Within ML-r²SCAN with HSE06's shift, amorphous Al0.48La0.29Hf0.23O1.61 (remark: a learned potential made the glass; this method failed a lab check) is found to have an estimated Eg (Tauc) of 5.82 eV.

amorphous Hf64Ti29Al7 oxide was studied in ML-r²SCAN with HSE06's shift (remark: a learned potential made the glass; this method failed a lab check), where its estimated Eg (Tauc) equals 4.30 eV.